Estimates for ideal, clean interfaces

Crystal & Method & Remark & Work of separation [J/m²] \\
\hline
Fm-3m Pd(100) on P63mc BeO(0001)A & surrogate r2SCAN+rVV10 & this method failed a lab check: work of separation & 1.57 \\
Pn-3m Cu2O(111) on I41/a SrAu2O4(100) & surrogate r2SCAN+rVV10 & - & 2.17 \\
Pm-3n V3Ge(110) on R-3m PdCoO2(0001) & surrogate r2SCAN+rVV10 & - & 5.66 \\
hexagonal Hf$_5$Ge$_3$(10$\bar{1}$0) grown on α-Al(110) & surrogate r2SCAN+rVV10 & - & 3.27 \\